The numbers that follow are not calculations or measurements: all are machine-learned estimates of what the specified method would give. Some random noise has been added.

Evaluating the interfacial work of separation (both surfaces relaxed, impurity retained by the one that binds it more strongly) for TiAl(101) in contact with TaN-ended Ta2N(11-21) (ε-Fe2N structure) across an interface containing an amount of O equivalent to 2/3 ML (remark: not checked against measurements) with ML-predicted r2SCAN gives 1.88 J/m².
With the ML-predicted HSE06 functional, the pair binding energy (neutral charge states, negative if unbound) for the first-neighbour pair formed by the C_Si substitutional defect and one W atom in an interstitial position in SiGe, ordered as zinc blende (the real alloy is random) works out to about 0.5 eV.
The short answer is that the ML-predicted HSE06 defect-defect binding energy for SiO2 (P3221) with one F atom in place of a host O atom sitting right next to Ba at a site normally held by Si (remark: all defects neutral) is 7.5 eV.
Density functional theory with ML-predicted HSE06 puts the defect-pair binding energy (all species neutral, positive for attraction) for BN (F-43m) in which a vacancy left by a missing B atom has captured interstitial Co at 11.1 eV.
Estimated defect-pair binding energy (all species neutral, positive for attraction) for a vacant Ti site as a nearest neighbour of Cl substituting for O in tetragonal SrTiO3 (ML-predicted HSE06): 5.1 eV.
For the segregation energy (dopant energy at the best interface site minus that inside the semiconductor) of a single Al interstitial at the Si(001) face beneath a layer of amorphous Al0.6Si0.4O1.7 (remark: an idealized interface; a learned potential made the glass), ML-predicted r2SCAN yields -1.14 eV.
